Values estimated by a neural network for possibly hypothetical materials (not simulated directly).

[ML-DFT-r2SCAN] tetragonal elemental rhodium [I4/mmm], iridium dissolved at low concentration: heat of solution from its element = 0.00 eV
[ML-DFT-r2SCAN] Ni [Fm-3m], dilute Sn solute: heat of solution from its element = 0.05 eV
[ML-DFT-r2SCAN] Cu [Fm-3m], dilute Bi solute: heat of solution from its element = 1.93 eV
[ML-r2SCAN+rVV10] hexagonal carbon [P6_3/mmc], gallium dissolved at low concentration: heat of solution from its element = 6.91 eV
[ML-DFT-r2SCAN] bcc molybdenum, titanium dissolved at low concentration: heat of solution from its element = -0.98 eV
[ML-DFT-r2SCAN] hexagonal platinum [P6_3/mmc], ruthenium dissolved at low concentration: heat of solution from its element = -0.12 eV
[ML-DFT-r2SCAN] cubic wolfram [Pm-3n], phosphorus dissolved at low concentration: heat of solution from its element = 0.88 eV
[ML-r2SCAN+rVV10] Te [R-3m], dilute Ir solute: heat of solution from its element = -0.27 eV
[ML-r2SCAN+rVV10] black arsenic, dilute B substitutional (BAs): heat of solution from its element = 1.34 eV
[ML-DFT-r2SCAN] Hf [P63/mmc], dilute Sn solute: heat of solution from its element = -0.83 eV
[ML-DFT-r2SCAN] cubic elemental tin [Fd-3m], yttrium dissolved at low concentration: heat of solution from its element = 0.08 eV